Calculated results with some random noise added

Crystal  Space group  Case  Method  Remark  Result
cubic indium oxide  -  zinc-fluorine pair (Zn(In)–F(i))  approximate HSE06  Zn_In–F_i(0) can rearrange into a lower defect; the host may rearrange around Zn_In–F_i(0); Zn_In–F_i can rearrange into a lower defect; F_i can rearrange into a lower defect  binding energy (positive if they attract) (between neutral defects) 0.57 eV
beta-gallium oxide  C2/m, No. 12  aluminum-titanium pair (Al(Ga)–Ti(Ga))  approximate HSE06  -  binding energy (positive if they attract) (between neutral defects) -0.09 eV
w-aluminum nitride  -  hafnium-titanium pair (Hf(Al)–Ti(Al))  approximate HSE06  -  binding energy (positive if they attract) (Hf_Al(+1) + Ti_Al(+1) → Hf_Al–Ti_Al(+2)) -0.51 eV
diamond cubic silicon  Fd-3m, No. 227  boron-chromium pair (B(Si)–Cr(i))  approximate HSE06  -  binding energy (positive if they attract) (between neutral defects) 1.78 eV
sinoite (disilicon dinitride oxide)  -  nitrogen-vacancy pair (N(O)–Vac(O))  approximate HSE06  -  binding energy (positive if they attract) (N_O(-1) + v_O(0) → N_O–v_O(-1)) 0.1 eV
α-quartz SiO2  P3221  C on O's site next to Ge on Si's site  approximate HSE06  C_O–Ge_Si can rearrange into a lower defect  binding energy (positive if they attract) (C_O(0) + Ge_Si(0) → C_O–Ge_Si(0)) 0.84 eV
beta-silicon nitride  P63/m, No. 176  carbon-germanium pair (C(N)–Ge(Si))  approximate HSE06  -  binding energy (positive if they attract) (C_N(0) + Ge_Si(0) → C_N–Ge_Si(0)) 0.07 eV
4H-silicon carbide  -  boron-hydrogen pair (B(C)–H(i))  approximate HSE06  -  binding energy (positive if they attract) (Fermi level at mid-gap) 1.64 eV
cassiterite (tin dioxide)  -  vacancy-vacancy pair (Vac(O)–Vac(Sn))  approximate HSE06  v_O–v_Sn can rearrange into a lower defect; v_Sn(-4) may not be converged; v_Sn can rearrange into a lower defect  binding energy (positive if they attract) (Fermi level at the conduction band's bottom) 4.11 eV
quartz-type germanium dioxide  -  nitrogen-yttrium pair (N(O)–Y(Ge))  approximate HSE06  N_O–Y_Ge can rearrange into a lower defect; the host may rearrange around N_O–Y_Ge(+1); Y_Ge can rearrange into a lower defect  binding energy (positive if they attract) (N_O(+1) + Y_Ge(0) → N_O–Y_Ge(+1)) 2.59 eV
HfSiO4  I41/amd  B on Si's site next to a vacancy of O  approximate HSE06  -  binding energy (positive if they attract) (B_Si(-1) + v_O(0) → B_Si–v_O(-1)) -0.7 eV
wurtzite GaN  P63mc  O on N's site next to interstitial H  approximate HSE06  -  binding energy (positive if they attract) (O_N(+1) + H_i(+1) → O_N–H_i(+2)) -0.68 eV